Estimates from a network trained on simulations for materials that may not exist (not simulated directly)

crystal  space group  system  functional  remark  result
BaLaRh2N2  P-4m2  -  ML-r2SCAN  -  estimated band gap Eg 0.00 eV
AlF3(10-14) [R-3c]/SrZrO3(100) [Pm-3m] heterostructure  -  -  ML-r2SCAN+rVV10 with HSE06 band edges  -  valence-band offset (AlF3 minus SrZrO3) -4.33 eV
amorphous Ga74B24Ni2 oxynitride with 59% N  -  -  ML-r2SCAN+rVV10  a learned potential made the glass  mass per unit volume 4.65 g cm⁻³
RaCdGeS4  P21/m  -  ML-HSE06  -  estimated band gap Eg 3.18 eV
β-Ga1.75In0.25O3/β-Al1.25In0.25Ga0.5O3, (−201) orientation, at the in-plane lattice constant of β-Ga2O3  -  -  an ML model of a dielectric-dependent hybrid with spin–orbit coupling  this method failed a lab check  conduction-band offset (β-Al1.25In0.25Ga0.5O3 minus β-In0.25Ga1.75O3) 0.80 eV
V3Si/GaAs(100)  -  -  ML-r2SCAN  -  interfacial energy γ 0.89 J/m2
KCsS  P4/nmm  -  ML-r2SCAN and r2SCAN+rVV10  -  optical permittivity ε_opt 3.35
Rh2Nb4Ti7Mg7  Cmmm  -  ML-r2SCAN  -  ωp 2.59 eV
I-42m Cu2HgGeS4(001) on P-6m2 WC(10-10)  -  -  ML-r2SCAN+rVV10  this method failed a lab check  interfacial work of separation 0.90 J/m2
Nb4Gd3O3  Cm  (010)-oriented surface  ML-r2SCAN  -  specific surface energy 1.59 J/m2
Bi2PdMg  P-3m1  -  ML-r2SCAN+rVV10  -  bulk modulus K 68 GPa
amorphous Sb55Te7Se35S3  -  -  ML-r2SCAN with HSE06's shift  a learned potential made the glass; this method failed a lab check  estimated optical band gap Eg from the Tauc plot 0.63 eV